Machine-learning estimates, not calculations

* o-HfO2 [Pca21], Cu on the Hf site next to substitutional Y on the Hf sublattice: surrogate HSE06 binding energy associated with Cu_Hf(0) + Y_Hf(-1) → Cu_Hf–Y_Hf(-1) 0.67 eV